Machine-learning estimates, not calculations

Task: estimate the surrogate HSE06 result for one Ti atom in place of a host Hf atom paired with Te on the O sublattice at nearest-neighbour distance in monoclinic HfO2.
Answer: binding energy (positive if they attract) (Te_O(0) + Ti_Hf(-2) → Te_O–Ti_Hf(-2)) 1 eV